MnAl4CuSi4S14 (P-42m, #111) by ML-r2SCAN and r2SCAN+rVV10 → electronic permittivity 4.95